Machine-learning estimates, not calculations

Task: estimate the estimated r²SCAN+rVV10 result for a rhombohedral Ti8C5(0001)/hexagonal aluminum nitride (0001)B stack (remark: this method failed a lab check: work of separation).
Answer: interface separation energy 6 J m-2

Q: What does estimated r²SCAN+rVV10 give for a pyrite-type palladium diarsenide (110)/tetragonal trinickel phosphide (110) stack?
A: The interface separation energy is 2 J m-2.

Task: estimate the estimated r²SCAN+rVV10 result for an orthorhombic potassium peroxide (110)/B1 holmium nitride (100) stack.
Answer: interface separation energy 0.7 J m-2

Q: What does estimated r²SCAN+rVV10 give for a C49 zirconium disilicide (021)/hexagonal carbon(0001) stack?
A: The interface separation energy is 0.4 J m-2.

Task: estimate the estimated r²SCAN+rVV10 result for an orthorhombic copper diselenide (010)/body-centered cubic tungsten(110) stack.
Answer: interface separation energy 3.2 J m-2

Task: estimate the estimated r²SCAN+rVV10 result for a pyrite-type palladium diantimonide (111)/ε-Ni3N(0001) stack.
Answer: interface separation energy 2.8 J m-2

Task: estimate the estimated r²SCAN+rVV10 result for Im-3m Ra(110) on P63/mmc Ti2AlN(0001).
Answer: interface separation energy 1.6 J m-2

Task: estimate the estimated r²SCAN+rVV10 result for a cubic cobalt monosilicide (110)/cubic zirconia(110) stack (remark: this method failed a lab check: work of separation).
Answer: interface separation energy 1.5 J m-2